Surrogate-model predictions

alpha-quartz SiO2 [P3221], Mg on Si's site next to a vacancy of Si; ML-predicted HSE06 hybrid DFT; binding energy (positive if they attract) (between neutral defects): 3.58 eV
sapphire (alumina), (P(Al)–La(Al)) defect complex; estimated HSE06 hybrid DFT (remark: shallow levels aren't counted); transition level above valence band (0/-2): 6.03 eV
zinc blende silicon carbide, (Ag(C)–Ag(C)) defect complex; ML-HSE06 hybrid DFT; binding energy (positive if they attract) (Fermi level at the conduction band's bottom): 0.02 eV
zinc blende boron nitride, V(B)-mediated Y(B) diffusion, q = -3; ML-r2SCAN meta-GGA; migration barrier: 3.73 eV
rhombohedral LaAlO3 [R-3c], P on La's site next to Sn on La's site; surrogate HSE06 hybrid DFT (remark: shallow levels aren't counted); transition level above valence band (-3/-4): 5.17 eV
monoclinic HfZrO4 (HZO) [Pc], (W(Hf)–In(Zr)) defect complex, long-range-ordered alloy; ML-estimated HSE06 hybrid DFT (remark: shallow levels aren't counted); transition level above valence band (-4/-5): 5.43 eV
monoclinic hafnium oxide [P2_1/c], (Na(i)–Lu(Hf)) defect complex; ML-predicted HSE06 hybrid DFT; binding energy (positive if they attract) (Lu_Hf(-1) + Na_i(-1) → Lu_Hf–Na_i(-2)): 0.03 eV
monoclinic gallium oxide, (Nb(Ga)–Al(Ga)) defect complex; ML-estimated HSE06 hybrid DFT; binding energy (positive if they attract) (Al_Ga(0) + Nb_Ga(+2) → Al_Ga–Nb_Ga(+2)): 0.04 eV
wurtzite aluminum nitride, (Na(i)–S(N)) defect complex; ML-predicted HSE06 hybrid DFT (remark: shallow levels aren't counted); transition level above valence band (+2/+1): 4.59 eV
beta-silicon nitride [P6_3/m], (Hf(Si)–Be(Si)) defect complex; ML-HSE06 hybrid DFT; binding energy (positive if they attract) (Be_Si(-2) + Hf_Si(0) → Be_Si–Hf_Si(-2)): 0.36 eV
WC-type tantalum nitride, V(Ta)-mediated Fe(Ta) diffusion; ML-estimated r2SCAN meta-GGA; migration barrier: 3.02 eV
wurtzite GaN [P63mc], As on N's site next to interstitial C; ML-predicted HSE06 hybrid DFT; binding energy (positive if they attract) (Fermi level at the conduction band's bottom): 0.3 eV
romarchite (tin monoxide), (Zr(Sn)–Sb(Sn)) defect complex; estimated HSE06 hybrid DFT; binding energy (positive if they attract) (between neutral defects): 0.05 eV
zinc blende cadmium telluride, V(Cd)-mediated Hf(Cd) diffusion, q = 0; ML-r2SCAN meta-GGA; migration barrier: 1.38 eV
2H-tungsten diselenide, (N(Se)–Ca(W)) defect complex; estimated HSE06 hybrid DFT; binding energy (positive if they attract) (Ca_W(-1) + N_Se(-1) → Ca_W–N_Se(-2)): 0.35 eV
rhombohedral yttrium oxyfluoride, interstitial Be diffusion, q = +2; ML-predicted HSE06 hybrid DFT; migration barrier: 1.11 eV